Machine-learning estimates, not calculations

* zinc-blende ZnS in F-43m, Moᵢ migration, q = +1: surrogate HSE06 migration barrier 1.01 eV
* wurtzite GaN in P63mc, Fe on Ga's site next to Si on N's site: ML-HSE06 (remark: shallow levels aren't counted) E(1+/0) - E_VBM 1.03 eV
* beta-Ga₂O₃, fluorine interstitial paired with a copper dopant on a gallium site: ML-predicted HSE06 (remark: shallow levels aren't counted) E_CBM - E(2+/1+) 3.94 eV
* 4H-SiC in P6₃mc, oxygen dopant on a carbon site paired with a silver dopant on a silicon site: ML-estimated HSE06 complex binding energy for (Ag_Si–O_C)¹⁺ formed from Ag_Si¹⁻ + O_C²⁺ (positive means attraction) 2.68 eV
* bromellite (BeO), silicon dopant on a beryllium site paired with a fluorine dopant on an oxygen site: estimated HSE06 complex binding energy for (F_O–Si_Be)¹⁺ formed from F_O¹⁺ + Si_Be⁰ (positive means attraction) 1.46 eV
* wurtzite AlN in P63mc, Fe on Al's site next to a vacancy of N: estimated HSE06 (remark: shallow levels aren't counted) E(0/1-) - E_VBM 4.22 eV
* 2H-WS₂, oxygen dopant on a sulfur site paired with an aluminum dopant on a tungsten site: estimated HSE06 (remark: shallow levels aren't counted) E(2-/3-) - E_VBM 1.04 eV
* low quartz (SiO₂), sulfur dopant on an oxygen site paired with a fluorine dopant on an oxygen site: ML-HSE06 (remark: shallow levels aren't counted) E(2+/1+) - E_VBM 0.49 eV
* B4 ZnO, lithium interstitial paired with a chromium interstitial: ML-predicted HSE06 complex binding energy for E_F at the CBM (positive means attraction) 0.27 eV
* argutite (GeO₂), copper interstitial paired with a carbon dopant on an oxygen site: surrogate HSE06 (remark: shallow levels aren't counted) E(6+/5+) - E_VBM 0.69 eV
* rhombohedral LaAlO₃, hydrogen interstitial paired with a carbon dopant on a lanthanum site: surrogate HSE06 complex binding energy for (C_La–Hᵢ)²⁺ formed from C_La¹⁺ + Hᵢ¹⁺ (positive means attraction) 1.42 eV
* diamond cubic Si in Fd-3m, Sb on Si's site next to Sr on Si's site: ML-HSE06 complex binding energy for (Sb_Si–Sr_Si)¹⁺ formed from Sb_Si¹⁺ + Sr_Si⁰ (positive means attraction) 0.53 eV
* rutile SnO₂ in P4₂/mnm, v_Sn-mediated Mn_Sn diffusion, q = -1: estimated r²SCAN migration barrier 3.35 eV
* sinoite (Si₂N₂O), phosphorus dopant on an oxygen site paired with a carbon dopant on a nitrogen site: ML-predicted HSE06 complex binding energy for (C_N–P_O)²⁺ formed from C_N⁰ + P_O²⁺ (positive means attraction) 1.61 eV
* tetragonal SrTiO₃ in I4/mcm, Cdᵢ migration, q = +2: estimated r²SCAN migration barrier 0.96 eV
* monoclinic HfO2 in P21/c, F on O's site next to La on Hf's site: ML-estimated HSE06 (remark: shallow levels aren't counted) E_CBM - E(1+/0) 5.18 eV
* HfZrO4 in Pc, I on O's site next to a vacancy of Hf, an ordered alloy: surrogate HSE06 complex binding energy for (I_O–v_Hf)¹⁻ formed from I_O¹⁺ + v_Hf²⁻ (positive means attraction) 4.21 eV
* diamond-cubic Ge in Fd-3m, iron interstitial paired with a substitutional gold dopant: estimated HSE06 complex binding energy for E_F at the CBM (positive means attraction) 0.87 eV
* cubic MgO in Fm-3m, germanium dopant on a magnesium site paired with a gallium dopant on a magnesium site: estimated HSE06 (remark: shallow levels aren't counted) E(3+/1+) - E_VBM 3.84 eV
* α-SnO in P4/nmm, N on O's site next to Zr on Sn's site: ML-HSE06 (remark: shallow levels aren't counted) E(0/1-) - E_VBM 0.25 eV
* bixbyite Y₂O₃, magnesium dopant on an yttrium site paired with a lithium dopant on an yttrium site: ML-HSE06 complex binding energy for neutral defects (positive means attraction) 1.19 eV
* cubic AlAs, tantalum dopant on an aluminum site paired with a sulfur dopant on an arsenic site: surrogate HSE06 complex binding energy for neutral defects (positive means attraction) 0.59 eV
* La2O3 in P-3m1, Te migration by the interstitial mechanism, hexagonal, charge +6: surrogate HSE06 migration barrier 1.99 eV
* fcc Pt in Fm-3m, v_Pt-mediated Sn_Pt diffusion: surrogate r²SCAN migration barrier 1.36 eV